| Compound | Space group | Theory | Estimated absorption onset relative to the band gap [eV] |
|---|---|---|---|
| CsSbO3 | P-1 | ML-r2SCAN shifted to the HSE06 gap | 0.408 |
| WSiSe2S2 | P3m1 | ML-r2SCAN shifted to the HSE06 gap + spin-orbit coupling | 0.816 |